ZnV$_7$Al$_4$Ti$_8$ [Cmcm, No. 63]; ML-r2SCAN; intraband plasma energy at the r2SCAN level 1.72 eV
Cu$_3$O$_4$ [P2$_1$/c, No. 14]; ML-r2SCAN; intraband plasma frequency 1.34 eV
Zr4InGa3 [Pmm2]; ML-r2SCAN; intraband plasma frequency 3.54 eV
Pd$_6$Cu$_8$In$_2$Zr$_3$Ca$_4$ [R3m, No. 160]; ML-r2SCAN; intraband plasma frequency 2.99 eV
Ga$_2$Co$_2$Ho [I4/mmm, No. 139]; ML-r2SCAN; intraband plasma frequency 3.26 eV
InZn$_3$AlBa$_2$ [C2/m, No. 12]; ML-r2SCAN; intraband plasma frequency 2.91 eV
PdZrNi2In2 [R3m]; ML-r2SCAN; intraband plasma frequency 3.90 eV
VCo3Ni2 [C2/m]; ML-r2SCAN; intraband plasma frequency 3.45 eV